Machine-learning estimates, not calculations

Within ML-HSE06, the Ta-Ca pair (TaZn–CaZn) in zincite (ZnO) is found to have a binding energy Eb (positive if bound) for Ca_Zn× + Ta_Zn••• -> (Ca_Zn–Ta_Zn)••• of 0.13 eV.

Within surrogate HSE06, the vacancy-Mg pair (VGa–MgGa) in CuAu-I ordered In0.5Ga0.5As (an ordered alloy) is found to have a binding energy Eb (positive if bound) for Mg_Ga′ + Vac_Ga′ -> (Mg_Ga–Vac_Ga)′′ of 0.01 eV.